crystal & space group & method & energy separation of the spin-split conduction bands [meV] \\
\hline
Ba$_3$O$_4$ & Pbam, No. 55 & ML-r2SCAN with spin–orbit coupling & 0 \\
Li$_2$AcBS$_4$ & I-42m, No. 121 & ML-r2SCAN with spin–orbit coupling & 0 \\
ordered SrSe$_{1.5}$S$_{0.5}$ & P1, No. 1 & ML-r2SCAN with spin–orbit coupling & 1 \\
ordered Ba$_{0.4}$Sr$_{0.6}$O & P-1, No. 2 & ML-r2SCAN with spin–orbit coupling & 0 \\
Ca$_3$Y$_7$ScTi$_3$O$_{21}$ & Pnma, No. 62 & ML-r2SCAN with spin–orbit coupling & 0 \\
Na$_2$LiCdCl$_5$ & Cmc2$_1$, No. 36 & ML-r2SCAN with spin–orbit coupling & 0 \\
FrSnBr$_3$ & Pm-3m, No. 221 & ML-r2SCAN with spin–orbit coupling & 0 \\
Tl$_2$MnO$_3$ & Cc, No. 9 & ML-r2SCAN with spin–orbit coupling & 24 \\
C$_3$H$_8$N$_4$O$_2$Se & P2$_1$/c, No. 14 & ML-r2SCAN with spin–orbit coupling & 0 \\
Fr4GeS4 & P-1 & ML-r2SCAN with spin–orbit coupling & 0 \\
Rb$_3$SbBr$_6$ & C2, No. 5 & ML-r2SCAN with spin–orbit coupling & 11 \\
Ag2AsSeO2 & P21 & ML-r2SCAN with spin–orbit coupling & 5 \\
Hf7F10N6O8 & C2/c & ML-r2SCAN with spin–orbit coupling & 0 \\
K$_2$Sr$_2$(AsO$_4$)$_3$ & P2$_1$3, No. 198 & ML-r2SCAN with spin–orbit coupling & 0 \\
Ag$_2$TeBr$_6$ & R-3, No. 148 & ML-r2SCAN with spin–orbit coupling & 0 \\
NaSr$_2$Fe$_2$Sb$_3$ & Pnma, No. 62 & ML-r2SCAN with spin–orbit coupling & 0 \\
K$_3$PtHS$_2$O$_6$Br$_2$ & Cmc2$_1$, No. 36 & ML-r2SCAN with spin–orbit coupling & 0 \\
K$_2$ThTeS$_2$ & Cmcm, No. 63 & ML-r2SCAN with spin–orbit coupling & 0 \\
Li6TaSe4Br3 & P1 & ML-r2SCAN with spin–orbit coupling & 7 \\
Sr(NH$_3$)$_2$Br$_2$ & C2/m, No. 12 & ML-r2SCAN with spin–orbit coupling & 0 \\
H$_{12}$C$_5$N$_5$O$_3$ & P1, No. 1 & ML-r2SCAN with spin–orbit coupling & 0 \\
KRbSeF6 & P3 & ML-r2SCAN with spin–orbit coupling & 20 \\
K$_3$NaPd$_4$Br$_{12}$ & Cc, No. 9 & ML-r2SCAN with spin–orbit coupling & 0 \\
Bi$_4$H$_5$N$_5$O$_4$ & Pc, No. 7 & ML-r2SCAN with spin–orbit coupling & 95 \\
Cs5BeCl4 & I4/mmm & ML-r2SCAN with spin–orbit coupling & 0 \\
Tl$_5$GaO$_4$ & C2/m, No. 12 & ML-r2SCAN with spin–orbit coupling & 0 \\
Rb$_2$AgCl$_3$ & I4/m, No. 87 & ML-r2SCAN with spin–orbit coupling & 0 \\
CsKTeF$_6$ & P3, No. 143 & ML-r2SCAN with spin–orbit coupling & 43 \\
KHg2O2I & P6222 & ML-r2SCAN with spin–orbit coupling & 0 \\
Na8SnO6 & R-3 & ML-r2SCAN with spin–orbit coupling & 0 \\
ScBr$_2$H & P2$_1$/m, No. 11 & ML-r2SCAN with spin–orbit coupling & 0 \\
KFrSbF5 & Cmcm & ML-r2SCAN with spin–orbit coupling & 0 \\